Ca3YSc2Co30 [P-6m2]
functional: ML-r2SCAN, quasi-harmonic to first order
αV/3 at 300 K (r2SCAN): 12.3 10⁻⁶/K

Ti3FeB8 [Pc]
functional: ML-r2SCAN, quasi-harmonic to first order
αV/3 at 300 K (r2SCAN): 5.9 10⁻⁶/K

Mg24Bi8N7 [Pm-3m]
functional: ML-r2SCAN, quasi-harmonic to first order
αV/3 at 300 K (r2SCAN): 15.6 10⁻⁶/K

Sc2SnO4 [Pnma]
functional: ML-r2SCAN, quasi-harmonic to first order
αV/3 at 300 K (r2SCAN): 9.7 10⁻⁶/K

Pd4Al3Ge [R3]
functional: ML-r2SCAN, quasi-harmonic to first order
αV/3 at 300 K (r2SCAN): 12.2 10⁻⁶/K

Mo2WGa [F-43m]
functional: ML-r2SCAN, quasi-harmonic to first order
αV/3 at 300 K (r2SCAN): 6.4 10⁻⁶/K

In2Si3S11 [R3m]
functional: ML-r2SCAN+rVV10
αV/3 at 300 K: 11.3 10⁻⁶/K

IrCo2 [C2]
functional: ML-r2SCAN, quasi-harmonic to first order
αV/3 at 300 K (r2SCAN): 9.5 10⁻⁶/K